Approximate values from a learned model for real and hypothetical materials (not calculations):

formula, symmetry, functional, result
W2Cr3Si, P63/mmc, ML-DFT (r2SCAN), single-crystal elastic constant C13 179 GPa
tetragonal RbNaMg₂P₂, "P4mm, tetragonal", ML-r2SCAN with spin–orbit coupling, VB spin splitting 0.03 meV